Approximate values from a learned model for real and hypothetical materials (not calculations):

When strontium monoaluminate in P6122, #178 is calculated with ML-r²SCAN, the bulk modulus is 102 GPa.
When Fm-3m MgS(100) on P-4m2 AlInP2(100) [zincblende (110)] is calculated with ML-r²SCAN+rVV10 (remark: this method failed a lab check), the work of separation is 0.56 J/m².
We ran ML-r²SCAN on CIn2Tc2 in Immm, #71 and found that its formation energy is 0.08 eV per atom.
When a neutral In vacancy in Sc4Ag3In in P42/mcm (In-rich) is calculated with ML-r²SCAN, the formation energy is 2.32 eV.
When La4Mg13Sc3 in P42/mmc, #131 is calculated with ML-r²SCAN, the bulk modulus is 39.0 GPa.
We ran ML-HSE on PbNp2SnO8 in Cmmm and found that its estimated band gap is 2.16 eV.
When NiTa(101) surface in P4/mmm, #123 is calculated with ML-r²SCAN, the surface energy is 2.48 J/m².
When trigonal MgBr2(0001)/tetragonal BaHI(001) is calculated with ML-r²SCAN+rVV10 (remark: this method failed a lab check), the work of separation is 0.16 J/m².
When S4Se2Si3 in Ibam, #72 is calculated with ML-r²SCAN and r²SCAN+rVV10, the electronic permittivity is 4.38.
We ran ML-r²SCAN+rVV10 on BrCl5TiTl2 in I4mm, #107 and found that its mean electron effective mass is 2.33 electron masses.
When the NbSe2/ML WSe2 contact is calculated with ML-r²SCAN+rVV10, the unrelaxed work of separation is 0.32 J/m².
We ran ML-r²SCAN on Nb as a dilute alloying solute in elemental tantalum in Im-3m, #229 and found that its heat of solution from its element is 0.06 eV.
When fluorine replacing tellurium (F_Te) in stannite Ag2SnTe4Zn (in the growth that favours it most) is calculated with ML-r²SCAN+rVV10 with HSE06 band edges (remark: further charges may be stable), the formation energy with Fermi level in mid gap is 1.60 eV.
When melt-quenched amorphous Fe70Hf30 is calculated with ML-r²SCAN (remark: a learned potential made the glass), the density is 10.63 g/cm³.
When F8Mn3Pd(131) surface in Cmmm, #65 is calculated with ML-r²SCAN+U, the surface energy is 0.63 J/m².
We ran ML-r²SCAN+rVV10 with HSE06 band edges on orthorhombic SnS(100) on top of hexagonal BaAgP(10-10), lattice match 2 and found that its valence offset (film less substrate) is -0.95 eV.